Estimated by a model fitted to DFT

| compound | functional | remark | work of separation [J m⁻²] |
|---|---|---|---|
| cotunnite-type BaH2(001)/monoclinic Y2SiO5(10-1) junction | surrogate r2SCAN+rVV10 | - | 1.01 |
| hexagonal Ta4AlC3(0001)/monoclinic V2O5(001) junction | surrogate r2SCAN+rVV10 | this method failed a lab check: work of separation | 3.21 |
| body-centered cubic Nb(110)/hexagonal Hf5Ge3(10-10) junction | surrogate r2SCAN+rVV10 | - | 4.43 |
| orthorhombic PtGe(001)/orthorhombic CoGe2(201) junction | surrogate r2SCAN+rVV10 | - | 2 |
| P6/mmm NbAu2(11-20) on Cmcm YGe3(010) | surrogate r2SCAN+rVV10 | - | 3.45 |
| Fm-3m PtSn2(111) on F-43m GaAs(111)A | surrogate r2SCAN+rVV10 | this method failed a lab check: work of separation | 1.25 |
| Pm-3m Pd3Sn(111) on Fm-3m Al(100) | surrogate r2SCAN+rVV10 | - | 3.06 |
| Fm-3m NbC(100) on I4/m Nb4N5(001) | surrogate r2SCAN+rVV10 | - | 3.33 |